The numbers that follow are not calculations or measurements: all are machine-learned estimates of what the specified method would give. Some random noise has been added.

The estimated HSE06 value of the binding energy (drop in energy from two distant neutral defects to one neutral pair) for the As_Hf substitutional defect and interstitial C on neighbouring sites in HfZrO4 is about 4.0 eV.
As for interstitial Ni at the interface between V5Si3 and SiGe(001) (remark: an idealized interface), the segregation energy per atom (most stable interface position minus a position inside the semiconductor) with estimated r2SCAN comes out at -2.0 eV.
If estimated r2SCAN+rVV10 is used for the In(101)/baddeleyite-type ZrO2(001) interface after the addition of Cl at a dose of 1.4e15 cm^-2 (remark: this method failed a lab check: a work of adhesion's change between two substrates), the resulting work of adhesion (energy per area to part the interface into relaxed surfaces, leaving the impurity where the energy is lower) is 0.28 J/m2.
Within the estimated HSE06 approximation, the binding energy (cost of moving the two defects far apart, all species neutral) for the 1NN complex of interstitial Cu with the Bi-on-Ge substitution in SiGe, ordered as zinc blende (the real alloy is random) takes the value -0.1 eV.
As for a single Si atom replacing N as a nearest neighbour of the Cu interstitial in bulk hexagonal BN, the pair binding energy (neutral charge states, negative if unbound) with estimated HSE06 comes out at 3.83 eV.
For a film of Cd(0001) on Al-ended aluminium diboride-type AlB2(0001) with 3.7 atoms of F per square nanometre at the interface (remark: this method has passed no lab check, and failed one on pairs that react), we find the estimated r2SCAN+rVV10 work of separation after relaxation to be 0.8 J/m2.
